Predictions of a model fitted to DFT for known or invented materials:

compound	theory	remark	reversible work per unit area to separate the interface into two free surfaces [J/m²]
Ca(111)/BiOCl(001) stack	ML-r²SCAN+rVV10	this method failed a lab check	1.20
La(111)/MoC(10−10) stack	ML-r²SCAN+rVV10	this method failed a lab check	3.75
Os(0001)/SrMoO3(110) stack	ML-r²SCAN+rVV10	this method failed a lab check	2.37
Rh(111) on Ga2O3(0001) (corundum structure)	ML-r²SCAN+rVV10	this method failed a lab check	1.46